Output of a DFT surrogate for real and hypothetical materials (not calculations).

[ML-r2SCAN with HSE06 band edges] YDS (Y2Si2O7) [No. 24], Si vacancy, in the growth that favours it most (remark: further charges may be stable): defect formation energy with E_F halfway between the VBM and CBM = 4.68 eV